crystal, symmetry, method, polaron effective mass m_p* (holes) [m_0]
Ga₂AlSb₃, "Cc, No. 9", ML-r²SCAN+rVV10 and r²SCAN, 0.29
bismuth niobate (BiNbO₄), "P2/c, No. 13", ML-r²SCAN, 1.8
Zr2Pb3C13N22, R-3m, ML-r²SCAN, 4
BeZnTe₂, "Pmn2₁, No. 31", ML-r²SCAN+rVV10 and r²SCAN, 0.4
CuIn₂Na₁₂Ge₆Te₂Se₁₇, "P1̄, No. 2", ML-r²SCAN+rVV10 and r²SCAN, 5
In₃Tm₂LaO₉, "I4̄m2, No. 119", ML-r²SCAN, 5
TaBaAsO₆, "P3̄1c, No. 163", ML-r²SCAN, 5
magnesium selenate (MgSeO₄), "Cmce, No. 64", ML-r²SCAN, 8
In₂Sr₄Te₂Se₅, "P4/mbm, No. 127", ML-r²SCAN+rVV10 and r²SCAN, 1.4
BiSF, "Pnma, No. 62", ML-r²SCAN+rVV10 and r²SCAN, 1.6
In₂RbCsTe₄, "R3̄m, No. 166", ML-r²SCAN+rVV10 and r²SCAN, 1.1
DyIn₃P₄, "P2₁2₁2, No. 18", ML-r²SCAN, 0.6
ZnGeTeO₆, "P2₁, No. 4", ML-r²SCAN, 9
In₅CdSc₃Se₂S₁₁, "R3m, No. 160", ML-r²SCAN+rVV10 and r²SCAN, 2.0
Ca2MgAs2, Cmc21, ML-r²SCAN+rVV10 and r²SCAN, 0.7
lithium gallium nitride (Li₃GaN₂), "Amm2, No. 38", ML-r²SCAN, 1.8